Formula & Symmetry & Functional & Result \\
\hline
monoclinic B2 O5 Sr1 Zn1 & P21/c, no. 14 & ML-DFT-HSE06 & below-gap reflectance 0.063 \\
orthorhombic C2 N1 Nb6 P3 Zr3 & Cmcm, no. 63 & ML-DFT-r2SCAN & speed of sound (transverse waves) 4.0 km/s \\
rhombohedral Ra2CaV2O8 (radium calcium vanadium oxide) & R3m, no. 160 & ML-r2SCAN with spin–orbit coupling & spin splitting of the conduction band 0 meV \\
Ca2CoNiSn2 & Pnma & ML-DFT-r2SCAN & ρ_0 × λ 34 ×10⁻¹⁶ Ω m² \\